* monoclinic Mg4Zn3Ga2Cu3 (Cm, no. 8): ML-r2SCAN meta-GGA transverse contraction ratio 0.281
* monoclinic Na2Pb6O13 (C2/m, no. 12): ML-r2SCAN meta-GGA transverse contraction ratio 0.351
* orthorhombic HoTiAl (Pnma, no. 62): ML-r2SCAN meta-GGA transverse contraction ratio 0.257
* monoclinic Ni2Ir6PdS12 (P2_1/c, no. 14): ML-r²SCAN+rVV10 transverse contraction ratio 0.301
* tetragonal Sc5Au (P4/mmm, no. 123): ML-r2SCAN meta-GGA transverse contraction ratio 0.273
* Zr2Rh3Al (P63/mmc): ML-r2SCAN meta-GGA transverse contraction ratio 0.351
* tetragonal Y3Mg3CuAuAl (I4/m, no. 87): ML-r2SCAN meta-GGA transverse contraction ratio 0.301
* cubic Hf6Os7Al16 (Fm-3m, no. 225): ML-r2SCAN meta-GGA transverse contraction ratio 0.303
* tetragonal NbSn4Pt2W4 (P-4, no. 81): ML-r2SCAN meta-GGA transverse contraction ratio 0.327
* monoclinic Ca3Mn4PtO13 (Pm, no. 6): ML-r²SCAN+U transverse contraction ratio 0.267
* rhombohedral YScMg2 (R-3m, no. 166): ML-r2SCAN meta-GGA transverse contraction ratio 0.264
* Mn2W3Mo (C2/m): ML-r2SCAN meta-GGA transverse contraction ratio 0.289